Surrogate-model predictions

Q: What does ML-r2SCAN+rVV10 give for cubic TiPtGe(110) deposited on spinel Co₃O₄(110)?
A: The work of separation W_sep is 3.55 J/m².

Q: What does ML-r2SCAN+rVV10 give for P-6m2 TaN(10-11) on P-4m2 InGaP2(112) [zincblende (110)] (remark: this method failed a lab check: work of separation)?
A: The work of separation W_sep is 2.8 J/m².

Q: What does ML-r2SCAN+rVV10 give for γ′-Cu₃Al(100) deposited on orthorhombic MgSiN₂(100) (remark: this method failed a lab check: work of separation)?
A: The work of separation W_sep is 1.94 J/m².

Q: What does ML-r2SCAN+rVV10 give for Hf(0001) on Re-ended ReB2(0001) (rhenium diboride structure) (remark: this method has passed no lab check, and failed one on pairs that react)?
A: The work of separation W_sep is 5.08 J/m².

Q: What does ML-r2SCAN+rVV10 give for zinc-blende BeTe(111)A deposited on rhombohedral SmSI(0001)?
A: The work of separation W_sep is 0.42 J/m².

Task: estimate the ML-r2SCAN+rVV10 result for orthorhombic PtSi(100) deposited on cubic InAs(100) (remark: this method failed a lab check: work of separation).
Answer: work of separation W_sep 1.7 J/m²

Q: What does ML-r2SCAN+rVV10 give for cubic Si(100) deposited on trigonal HfSe₂(0001)?
A: The work of separation W_sep is 0.4 J/m².

Task: estimate the ML-r2SCAN+rVV10 result for tetragonal Ti₃Ge(110) deposited on bcc Nb(100).
Answer: work of separation W_sep 3.64 J/m²

Task: estimate the ML-r2SCAN+rVV10 result for trigonal PtSe₂(0001) deposited on cubic YB₆(111).
Answer: work of separation W_sep 0.69 J/m²

Task: estimate the ML-r2SCAN+rVV10 result for monoclinic Ni₅Ge₃(110) deposited on tetragonal TiH₂(101).
Answer: work of separation W_sep 2.43 J/m²

Q: What does ML-r2SCAN+rVV10 give for tetragonal MoSi₂(001) deposited on fluorite-type PrH₂(110)?
A: The work of separation W_sep is 2.05 J/m².

Q: What does ML-r2SCAN+rVV10 give for P63mc AlN(10-10) on C2/c Nb2O5(001)?
A: The work of separation W_sep is 1.1 J/m².

Q: What does ML-r2SCAN+rVV10 give for Pb(111) on LiTaO3(11−20) (lithium niobate structure) (remark: this method failed a lab check: a work of adhesion's change between two substrates)?
A: The work of separation W_sep is 0.43 J/m².

Q: What does ML-r2SCAN+rVV10 give for P-6m2 NbN(10-11) on Pnma GeS(100) (remark: this method failed a lab check: work of separation)?
A: The work of separation W_sep is 2.31 J/m².

Q: What does ML-r2SCAN+rVV10 give for Pm-3m ErMg(110) on I-42d CuGaS2(101) (remark: this method failed a lab check: work of separation)?
A: The work of separation W_sep is 2.39 J/m².

Q: What does ML-r2SCAN+rVV10 give for Pnma Sr3SiO(100) on F-43m ZnSe(110)?
A: The work of separation W_sep is 1.25 J/m².